{"formula": "tetragonal NbVO₅(001) slab", "sg": "P4/n, #85", "xc": "an ML model of the study of adsorption in HSE06 (starting from r2SCAN's structures)", "energy of adsorption of OH from the Heyd–Scuseria–Ernzerhof (HSE06) functional [eV]": 2.6}
{"formula": "NbIr4Ag", "sg": "F-43m", "case": "(110) surface", "xc": "ML-RPBE", "H adsorption energy (RPBE) [eV]": -0.5}
{"formula": "orthorhombic Ti₃ZnO(130) slab", "sg": "Cmcm, #63", "xc": "ML-RPBE", "H adsorption energy (RPBE) [eV]": -0.9}
{"formula": "tetragonal Zr₆Si(001) slab", "sg": "I4/mmm, #139", "xc": "ML-r²SCAN", "meta-GGA (r2SCAN) adsorption energy for *O [eV]": -3.4}